Estimates, from a fitted model

# ML-estimated ΔH_f [eV/atom]; ML-estimated modulus of compression [gigapascals]; ML-estimated thermal conductivity λ [W/(m K)]; ML-estimated volume per atom [Å³]; ML-estimated Young's modulus E [gigapascals]
Ga2Mn2S7 is -0.81 41 2.69 21 57
intermetallic AlNi₂ is -0.49 170 36.3 11.6 186
AsF₃ (R3̄, no. 148) is -2.18 8 1.28 16.6 15.6
CuI₂ (copper iodide) is -0.23 18 1.48 32 22.9
GaClO is -1.89 32 6.4 18.5 53
Cs₂Ni₄Se₃O₁₄ is -1.24 43 2.69 14.9 67
GaTe3 is -0.28 25 1.12 32 39.6
RbC₆I₃F₈ is -1.06 9 1.13 19.6 10.4
ScBr₃ (scandium bromide) is -1.99 15 1.70 30 25.9
LiFeF4 is -2.77 61 3.87 11.1 85
WI₂O₆ is -1.07 44 2.48 15.6 68
InSb0.98N0.02 is -0.13 48 7.3 34 54
Ag₁.₉₉S₀.₀₃Te₀.₉₇ is -0.12 60 0.292 23 37.5
Al3Fe is -0.28 110 6.9 14.7 188
Sr2ZrTi2O8 is -3.48 140 2.03 12.6 191
La₃NaP₄Zn is -1.29 59 1.47 24 85
LuOF is -4.18 150 5.7 12.6 195
Mn2GaBr3Cl4 is -1.32 15 0.98 28 18.1
Li₂MgF₄ (lithium magnesium fluoride) is -3.52 68 5.7 10.0 92
CaIn₂C₇O₇ is -1.05 45 3.33 14.8 46.0
Ge₀.₉₇Si₀.₀₃O₂ is -1.98 73 16.5 12.4 108
Mg2MnTe4 is -0.72 34 1.66 30 35.8
GeZnO3 is -1.94 200 7.2 10.1 176
Rb₂GeBr₆ is -1.34 13 0.58 32 16.7
FeTe0.99S0.01 is -0.12 33 3.36 22 51
Mg₂P (magnesium phosphide) is -0.59 55 12.0 20 87
Y₅CoSe (yttrium cobalt selenide) is -0.62 55 1.04 26 74
MgCa₂N₂ (magnesium calcium nitride) (I4/mmm, no. 139) is -0.92 80 5.1 16.2 120
PrSb2Br3O3 is -1.88 35 0.94 22 47.8
intermetallic V₂FeNi is -0.17 180 16.2 12.3 180
La₁.₉₄Fe₀.₀₆NiO₄.₁₃ (lanthanum iron nickel oxide) is -2.99 130 2.60 13.4 163
SnSe₀.₈₇S₀.₀₇₅O₀.₀₂₅I₀.₀₃ is -0.45 32 0.78 27 41.8